Neural-network predictions for materials that may not exist (not simulated directly)

1. tetragonal Y₅Pt₂Zn (I4/mcm, tetragonal): ML-r²SCAN lowest volume plasmon energy E_p 12.4 eV
2. W5ZnAl2 (P4/mmm): ML-r²SCAN interband part of Im ε(ω) at a photon energy of 1 eV 29.9
3. orthorhombic Sr₂Rh₄PtB₄ (Fmmm, orthorhombic): ML-r²SCAN C13 89 GPa
4. I-42m Zr3GeO8(001) on P21/c Bi2O3(10-1): ML-r2SCAN+rVV10 interface dipole (ID) 1.37 eV